Estimates, from a fitted model

Columns: ML-estimated fundamental band gap [electronvolts]; ML-estimated Debye temperature Θ_D [K]; ML-estimated thermal conductivity κ [W/(m K)]; ML-estimated modulus of rigidity [GPa]
Ba3Li2SnHg2Se8 | 1.77, 190, 0.476, 18.2
Tl₄SnI₆ | 2.13, 100, 0.277, 8.0
W₀.₉₅S₀.₀₅O₂ | 1.18, 430, 11.2, 98
P₅Se₂ | 1.96, 200, 4.05, 9.5
Cd₅Hg₄Mg₂Se₁₄Y₂ | 1.60, 170, 0.70, 15.8
CaB₄Mo | 0.51, 840, 15.9, 161
LiSr₃.₉₆Ca₀.₀₄B₃N₆ | 3.36, 410, 2.63, 38.4
InN₀.₂₅P₀.₇₅ | 0.85, 310, 14.7, 36.7
orthorhombic Cs₂NiSe₂ (Ibam) | 1.68, 130, 0.82, 7.1
Cs₂Hg₃(GeS₄)₂ | 2.80, 150, 0.487, 11.3
Cs₀.₂₅Rb₀.₇₅SmMnSe₃ | 1.84, 180, 0.99, 15.2
BiOBr₀.₈₇I₀.₁₃ | 2.21, 160, 0.86, 21.7
YV₀.₉₄P₀.₀₆O₄ | 3.72, 480, 8.7, 52
Al₁.₉₂Ag₀.₀₈O₃ | 4.77, 860, 14.0, 114
CuSbPbS₀.₈₄Se₂.₁₆ | 0.95, 180, 0.51, 16.7
Cd₀.₉₈Hg₀.₀₂Al₂S₄ | 3.82, 310, 2.12, 22.9
Sr2DyTaO6 | 4.53, 430, 2.49, 78
TeAsRh | 0.68, 350, 9.2, 80
HfTl₂CoO₄ | 2.10, 230, 1.64, 30.4
Yb₆GdBrO₁₀ | 3.91, 360, 3.07, 58
monoclinic Rb₂Sn₂S₅ (C2/c) | 2.40, 180, 0.99, 10.7
SrCoSeF | 1.22, 260, 2.12, 32.1
Ga0.81In0.19Se | 1.89, 200, 5.5, 17.8
Nd0.6La0.4CrO3 | 2.94, 530, 3.63, 102